## alpha-ThCl4
ML-r2SCAN+rVV10 shifted to the HSE06 gap results
onset of direct absorption at 1 per μm: 5.55 eV

## Sr2CrNpO6 in P-1
ML-r2SCAN+U shifted to the HSE06 gap results
onset of direct absorption at 1 per μm: 3.12 eV

## BaLu2Te4 in Pnma
ML-r2SCAN+rVV10 shifted to the HSE06 gap results
onset of direct absorption at 1 per μm: 2.26 eV

## MgPTe2S in C2/m
ML-r2SCAN+rVV10 shifted to the HSE06 gap results
onset of direct absorption at 1 per μm: 2.24 eV

## RbLiMgH4 in Cmcm
ML-r2SCAN shifted to the HSE06 gap results
onset of direct absorption at 1 per μm: 4.90 eV

## ZrP2O7 in Fddd
ML-r2SCAN+rVV10 shifted to the HSE06 gap results
onset of direct absorption at 1 per μm: 6.59 eV

## NbNiMo3OF21 in P2/m
ML-r2SCAN+U shifted to the HSE06 gap results
onset of direct absorption at 1 per μm: 2.69 eV

## Mg2AlS4 in P4/nnc
ML-r2SCAN shifted to the HSE06 gap results
onset of direct absorption at 1 per μm: 1.67 eV